ML-r²SCAN+rVV10 gives amorphous Se-As-Te-Ge (33 at.% As, 16 at.% Te and 13 at.% Ge, balance Se) (remark: a learned potential made the glass) a Young's modulus of 17.5 GPa.

ML-DFT (r2SCAN) predicts that amorphous Si44Ni28Cu20W8 (remark: a learned potential made the glass; the modulus is about 15% above a fully relaxed glass's) has a Young's modulus of 141 GPa.

ML-r²SCAN+rVV10 gives amorphous calcium zirconium titanium bismuth oxide (Zr/(Ca+Zr+Ti+Bi) = 0.33, Ti/(Ca+Zr+Ti+Bi) = 0.16, Bi/(Ca+Zr+Ti+Bi) = 0.11) (remark: a learned potential made the glass) a Young's modulus of 93 GPa.

ML-r²SCAN+rVV10 predicts that amorphous aluminum zirconium titanium oxide (Zr/(Al+Zr+Ti) = 0.35, Ti/(Al+Zr+Ti) = 0.07) (remark: a learned potential made the glass) has a Young's modulus of 145 GPa.

ML-r²SCAN+rVV10 gives amorphous lutetium hafnium zirconium oxide (Hf/(Lu+Hf+Zr) = 0.32, Zr/(Lu+Hf+Zr) = 0.29) (remark: a learned potential made the glass) a Young's modulus of 134 GPa.

ML-r²SCAN+rVV10 predicts that amorphous tellurium aluminum oxide (Te₀.₈₅Al₀.₁₅O₁.₉₂₅) (remark: a learned potential made the glass) has a Young's modulus of 47.8 GPa.

ML-r²SCAN+rVV10 gives amorphous lanthanum hafnium yttrium titanium oxide (Hf/(La+Hf+Y+Ti) = 0.3, Y/(La+Hf+Y+Ti) = 0.22, Ti/(La+Hf+Y+Ti) = 0.13) (remark: a learned potential made the glass) a Young's modulus of 107 GPa.

ML-r²SCAN+rVV10 predicts that amorphous LaPZrON (21.2 at.% La, 11 at.% P, 10.2 at.% Zr, 13.2 at.% O and 44.3 at.% N) (remark: a learned potential made the glass) has a Young's modulus of 98 GPa.

ML-r²SCAN+rVV10 gives amorphous SrSiON (34.3 at.% Sr, 14.7 at.% Si, 25.5 at.% O and 25.5 at.% N) (remark: a learned potential made the glass) a Young's modulus of 68 GPa.

ML-DFT (r2SCAN) predicts that amorphous W-Ti-Hf (9 at.% Ti and 5 at.% Hf, balance W) (remark: a learned potential made the glass; the modulus is about 15% above a fully relaxed glass's) has a Young's modulus of 202 GPa.

ML-r²SCAN+rVV10 predicts that amorphous Co58Ba42 oxide (remark: a learned potential made the glass) has a Young's modulus of 48.9 GPa.

ML-r²SCAN+rVV10 gives amorphous Ta81Si19 oxide (remark: a learned potential made the glass) a Young's modulus of 85 GPa.

ML-r²SCAN+rVV10 gives amorphous AlSiON (26 at.% Al, 15.9 at.% Si, 32.5 at.% O and 25.6 at.% N) (remark: a learned potential made the glass) a Young's modulus of 182 GPa.

ML-r²SCAN+rVV10 gives amorphous tantalum tungsten titanium germanium oxide (W/(Ta+W+Ti+Ge) = 0.15, Ge/(Ta+W+Ti+Ge) = 0.13, Ti/(Ta+W+Ti+Ge) = 0.12) (remark: a learned potential made the glass) a Young's modulus of 76 GPa.

ML-r²SCAN+rVV10 gives amorphous Si:H (8 at.% H, mass density 3.367 g cm⁻³) (remark: a learned potential made the glass) a Young's modulus of 198 GPa.

ML-r²SCAN+rVV10 predicts that amorphous phosphorus tungsten oxide (W/(P+W) = 0.5) (remark: a learned potential made the glass) has a Young's modulus of 41.2 GPa.

ML-r²SCAN+rVV10 predicts that amorphous silicon zinc lithium oxide (Zn/(Si+Zn+Li) = 0.44, Li/(Si+Zn+Li) = 0.08) (remark: a learned potential made the glass) has a Young's modulus of 72 GPa.

ML-r²SCAN+rVV10 gives amorphous Ge19Ag48S23Te10 (remark: a learned potential made the glass) a Young's modulus of 41.6 GPa.

ML-r²SCAN+rVV10 gives amorphous zinc zirconium gallium oxide (Zr/(Zn+Zr+Ga) = 0.27, Ga/(Zn+Zr+Ga) = 0.11) (remark: a learned potential made the glass) a Young's modulus of 104 GPa.

ML-r²SCAN+rVV10 gives amorphous Zn67Si33 oxide (remark: a learned potential made the glass) a Young's modulus of 81 GPa.

ML-r²SCAN+rVV10 gives amorphous Se-Ge-Te-S (28 at.% Ge, 21 at.% Te and 7 at.% S, balance Se) (remark: a learned potential made the glass) a Young's modulus of 16.5 GPa.

ML-r²SCAN+rVV10 gives amorphous Al78Si22 oxynitride with 16% N (remark: a learned potential made the glass) a Young's modulus of 156 GPa.

ML-r²SCAN+rVV10 predicts that amorphous zirconium bismuth phosphorus hafnium oxide (Bi/(Zr+Bi+P+Hf) = 0.35, P/(Zr+Bi+P+Hf) = 0.25, Hf/(Zr+Bi+P+Hf) = 0.05) (remark: a learned potential made the glass) has a Young's modulus of 68 GPa.

ML-r²SCAN+rVV10 predicts that amorphous Sb33As33Te34 (remark: a learned potential made the glass) has a Young's modulus of 25.6 GPa.